# Surrogate-model predictions (not calculations)

We ran ML-r2SCAN, against HSE06's band edges on interstitial H in ZrSn2O6 (P-31m) and found that its defect's deepest level, from the nearer band edge is 0.59 eV.
We ran ML-r2SCAN+rVV10 on Y₆Sb₂ON (Fm3̄m) (remark: probably metallic, and in good metals electrons carry most of the heat) and found that its minimum lattice thermal conductivity is 0.739 W/(m K).
We ran ML-DFT (r2SCAN) on Sr₂Au₆InGa (P422) and found that its states at Fermi level is 0.348 per eV per atom.
When AgFeNi₂Cl₈ (P2₁/c) is calculated with ML-r2SCAN+U, the isochoric specific heat at 298 K is 0.500 J/(g K).